# Surrogate-model predictions for materials that may not exist (not first-principles results)

compound; method; remark; unrelaxed work of adhesion [J m⁻²]
crystalline WZr deposited on a-HfSiO4; ML-r2SCAN meta-GGA; a learned potential made the glass; 2.81
crystalline IrC deposited on a-HfO2, interfacial oxygen 4.5 nm⁻²; ML-r2SCAN meta-GGA; a learned potential made the glass; 2.91
crystalline Hf3WN4 deposited on a-Al2O3, interfacial oxygen 2 nm⁻²; ML-r2SCAN meta-GGA; a learned potential made the glass; 3.74
crystalline Ti3VN4 deposited on a-HfO2; ML-r2SCAN meta-GGA; a learned potential made the glass; 1.71
crystalline W3HfC4 deposited on a-SiO2; ML-r2SCAN meta-GGA; a learned potential made the glass; 0.92
CaRu deposited on a-HfO2, interfacial oxygen 2 nm⁻²; ML-r2SCAN meta-GGA; a learned potential made the glass; 2.91
crystalline Pt3Cu deposited on a-Al2O3; ML-r2SCAN meta-GGA; a learned potential made the glass; 1.16
Tl3Lu on amorphous ZrO2; ML-r2SCAN meta-GGA; a learned potential made the glass; 1.78
Y3Ru deposited on a-Al2O3; ML-r2SCAN meta-GGA; a learned potential made the glass; 3.28
crystalline RhW on amorphous ZrO2; ML-r2SCAN meta-GGA; a learned potential made the glass; 2.86
crystalline Al3ZrC4 on amorphous ZrO2; ML-r2SCAN meta-GGA; a learned potential made the glass; 3.37
crystalline HfAg deposited on a-Al2O3, interfacial oxygen 2 nm⁻²; ML-r2SCAN meta-GGA; a learned potential made the glass; 2.85